Properties predicted by machine learning (not calculations).

Q: What does ML-r²SCAN give for Nb6SnGe2O18 (space group P2/m, monoclinic)?
A: The hole eff. mass is 4.7 m_e.

Task: estimate the ML-r2SCAN+rVV10 result for Ge4H8CuN4S8 (space group C2/c).
Answer: hole eff. mass 7.3 m_e